| Crystal | Symmetry | System | Method | Remark | Result |
|---|---|---|---|---|---|
| Cu3Sb2Te3 | Pmmn | - | ML-DFT-r2SCAN | - | bare plasma frequency ω<sub>pl</sub> 3.56 eV |
| SHfO | P222<sub>1</sub> | - | ML-DFT-r2SCAN | - | enthalpy of formation -2.80 eV/atom |
| Cu<sub>2</sub>HgSiSe<sub>2</sub>S<sub>2</sub> | Fmm2 | nitrogen dopant on a selenium site (N<sub>Se</sub>) | ML-DFT-HSE06 | further charges may be stable | (0/-) CTL above the VBM 0.28 eV |
| single-layer WSSe (S side down) on a Mg (10-10) electrode | - | - | ML-r²SCAN+rVV10 | - | work of separation without relaxation 0.56 J m⁻² |
| RuBa<sub>3</sub>In<sub>4</sub> | Im-3m | - | ML-r²SCAN+rVV10 | - | G-modulus 19.7 GPa |
| Al<sub>6</sub>AgBi<sub>2</sub> | I-4m2 | - | ML-DFT-r2SCAN | - | bare plasma frequency ω<sub>pl</sub> 5.43 eV |
| CaNiSn | P2<sub>1</sub>3 | Ni–Sn exchange defect, charge: 0 | ML-DFT-r2SCAN | - | formation energy of a close antisite pair 2.13 eV |
| Ba<sub>2</sub>CaAu<sub>3</sub>Zr<sub>4</sub> | P-4m2 | - | ML-r²SCAN+rVV10 | - | estimated electronic band gap 0.00 eV |
| film of Im-3m Mo (100) on F-43m InSb (110) | - | - | ML-r²SCAN+rVV10 with HSE06 band edges | this method failed a lab check | Φ<sub>Bn</sub> -0.11 eV |
| lanthanum orthoantimonate | C2/c | Sb–La exchange defect, charge: 0 | ML-DFT-r2SCAN | - | formation energy of a close antisite pair 2.66 eV |
| Co<sub>73</sub>B<sub>19</sub>Hf<sub>8</sub> metallic glass | - | - | ML-DFT-r2SCAN | a learned potential made the glass | formation energy per atom (E<sub>form</sub>) -0.04 eV/atom |
| RbBa<sub>2</sub>Zr<sub>2</sub>N<sub>4</sub>F | I4/mmm | - | ML-DFT-r2SCAN | - | bulk modulus B 79 GPa |
| WOI4 | I4 | (110) surface | ML-DFT-r2SCAN | - | valence band maximum below the vacuum level 6.21 eV |
| Hf-terminated aluminium diboride-structured HfB<sub>2</sub> (0001)–Ir (111) interface | - | - | ML-r²SCAN+rVV10 | this method failed a lab check | W<sub>sep</sub> 6.30 J m⁻² |
| NbFe<sub>4</sub>Co | F-43m | (111)-oriented surface | ML-DFT-r2SCAN | - | work function 4.24 eV |
| MnTa3Se8 | Imm2 | - | ML-DFT-HSE06 | - | estimated electronic band gap 0.00 eV |